Estimates for ideal, clean interfaces

Pmn21 Cu2MgSiSe4 (010) deposited on P-62m SrAs (10-10)
functional: ML-estimated r2SCAN+rVV10
work of separation: 0.96 J/m²